These notes report only estimates from a machine-learned model of what the named methods would give, not calculations or measurements. Some random noise has been added.

Result for Ir (001) on YVO₄ (100) with Cl at an areal density of 13.5 nm^-2 trapped beneath the film (remark: not checked against measurements), ML-r²SCAN level, relaxed interfacial work of separation: 0.2 J m⁻².
System: a vanadium interstitial defect neighboring Pd substituting for Si in zincblende SiGe (F4̄3m, an ordered alloy); functional: ML-HSE; binding energy E_b (positive if bound) for neutral pair from neutral constituents: 2.2 eV.
Density functional theory with ML-r²SCAN puts the interface segregation energy (lowest-energy interface site minus semiconductor bulk site) for an extra Cr atom between lattice sites located at the SiGe (100)/amorphous Y₂O₃ boundary (remark: an idealized interface; a learned potential made the glass) at -1.0 eV.
This section concerns a complex of a hydrogen interstitial defect and an iron interstitial defect in rutile TiO2, whose binding energy of the complex for neutral defects (positive if bound) in ML-HSE is 0.5 eV.
Note on a tungsten substitutional on boron adjacent to a copper substitutional on boron in hexagonal BN: Eb (energy released on pairing) for neutral defects with ML-HSE is 1.5 eV.
If ML-HSE is used for the Cd-Cu pair (Cd(Si)–Cu(Si)) in Si, the resulting pairing energy (neutral defects, positive if bound) is about 1.3 eV.
The ML-HSE functional places the binding energy (neutral pair from neutral constituents, energy released on pairing) for the Ti<sub>i</sub>-Ba<sub>Ge</sub> complex in diamond-cubic germanium (Fd-3m, No. 227) at 2.71 eV.
ML-r²SCAN puts the dopant segregation energy (best interface site relative to the semiconductor interior, negative if the interface is preferred) for substitutional C on the Si site where Sc₃Si₅ meets Si (100) (remark: an idealized interface) at about -0.45 eV.
Using ML-HSE, we find that the total association energy (energy released when the vacancy and all dopants come together, all species neutral) for a monovacancy with two Ge and one B substituted in its first shell in silicon is 1.68 eV.
In the ML-r²SCAN description of Si on the Ge sublattice at the interface that Ge (110) forms with Na (remark: an idealized interface), the interfacial dopant segregation energy is 0.1 eV.
Here the best-site segregation energy (interface minus semiconductor interior) for In substituting for Si at the interface of SiGe (100) with an overlayer of V₃Si (remark: an idealized interface) is given by ML-r²SCAN as -0.65 eV.
The complex binding energy (energy cost of separating the pair) for neutral defects for the W-As pair (Wᵢ–As_Ge) in zinc-blende SiGe (F-43m, ordered alloy), according to ML-HSE, is 0.6 eV.
If ML-HSE is used for the chlorine-tantalum pair (Clᵢ–Taᵢ) in fluorite ceric oxide, the resulting E_b (energy released on pairing) for neutral pair from neutral constituents is about 3.1 eV.
Density functional theory with ML-r²SCAN puts the best-site segregation energy (interface minus semiconductor interior) for interstitial S placed at the YRh₅ (relaxed from COD 1523668)-on-Si (110) interface (remark: an idealized interface) at -2.36 eV.
Applied to a complex of silicon incorporated on the molybdenum sublattice and interstitial vanadium in 2H-MoS₂, ML-HSE gives the Eb for neutral defects (> 0 is attractive) as 2.4 eV.
Next is one Ru atom in an interstitial position located at the SiGe (100)/HfGe boundary (remark: an idealized interface), where ML-r²SCAN puts the bulk-to-interface segregation energy at about -2.11 eV.
